Q: What does ML-r²SCAN give for a (10-2)-oriented surface of MgGaAl<sub>2</sub>GeP<sub>5</sub> (P2<sub>1</sub>, #4)?
A: The E<sub>vac</sub> − E<sub>VBM</sub> is 5.64 eV.

Q: What does ML-r²SCAN give for a (100)-oriented surface of Na<sub>2</sub>Ta<sub>4</sub>O<sub>11</sub> (I-4, #82)?
A: The E<sub>vac</sub> − E<sub>VBM</sub> is 6.92 eV.